Rough figures, taken from calculations and perturbed at random.

If approximate r2SCAN+rVV10 with HSE06 band edges is used for GaSb(111)A (F4̄3m) contacted by Zr₅Al₃C(0001) (P6₃/mcm) (remark: this method failed a lab check: a barrier's change between two metals on one substrate), the resulting hole barrier is about 0.21 eV.
Applied to amorphous Sr0.7Hf0.3O1.3 on Si (remark: a learned potential made the glass; this method failed its lab check), approximate r2SCAN with hybrid band edges gives the hole barrier as 3.02 eV.
Property: hole barrier; system: 3C-SiC(001) with a NbNi₃ overlayer (remark: this method failed its lab check); approximate r2SCAN with HSE06 band edges value: 1.5 eV.
Note on monolayer Bi2Te3 on Os(0001) (remark: the sheet didn't stay whole; this method failed a lab check: a barrier's change between two contacts, against spectra): hole barrier with approximate r2SCAN+rVV10 with HSE06 band edges is 1.5 eV.
The approximate r2SCAN with HSE06 band edges functional places the hole barrier for crystalline Ru₃Pt/amorphous Al₂O₃, with 4.5 interfacial O atoms per nm² (remark: a learned potential made the glass; doubtful) at 2.90 eV.
For reference, the approximate r2SCAN with HSE06 band edges hole barrier for 4H-SiC(0001) with an YCu₅ overlayer (remark: this method failed its lab check) is about 2.10 eV.
Q: What is the approximate r2SCAN with HSE06 band edges hole barrier for 4H-SiC(0001̄) with a GdB₆ overlayer (remark: this method failed its lab check; 4f levels left out)? A: 0.62 eV.
